Learned estimates of DFT results for possibly hypothetical materials.

Task: estimate the ML-r²SCAN result for the (112̄0) face of La₂NaSi₂ [P3̄].
Answer: E_vac − E_F 2.44 eV

Q: What does ML-r²SCAN give for the (11-20) surface of Mg2Hg3Te5 [P3m1]?
A: The E_vac − E_F is 4.82 eV.

Q: What does ML-PBEsol give for the (010) face of TaPdB₃ [Cmcm]?
A: The E_vac − E_F is 4.90 eV.

Task: estimate the ML-r²SCAN result for the (10-1) surface of Ti4V2Zn3C3 [C2/c].
Answer: E_vac − E_F 3.93 eV

Q: What does ML-r²SCAN give for the (110) face of CuSrSi₃ [I4mm]?
A: The E_vac − E_F is 3.64 eV.

Task: estimate the ML-PBEsol result for the (0001) face of Bi₂Se [P3̄m1].
Answer: E_vac − E_F 4.92 eV

Task: estimate the ML-r2SCAN+rVV10 result for the (110) face of C₂Te [Cmcm].
Answer: E_vac − E_F 4.30 eV

Q: What does ML-r2SCAN+rVV10 give for the (021) face of As₃Te [Cmcm]?
A: The E_vac − E_F is 4.62 eV.

Task: estimate the ML-r²SCAN result for the (201) face of Sn₂Ga₂In [P4/mbm].
Answer: E_vac − E_F 4.11 eV

Task: estimate the ML-r2SCAN+rVV10 result for the (202̄1) face of Pd₃S₈ [P3̄m1].
Answer: E_vac − E_F 5.29 eV

Task: estimate the ML-r²SCAN result for the (010) face of AlCdMn [Pmmm].
Answer: E_vac − E_F 4.15 eV

Task: estimate the ML-r²SCAN result for the (101) face of In₂Mg₃Sr [C2/m].
Answer: E_vac − E_F 3.46 eV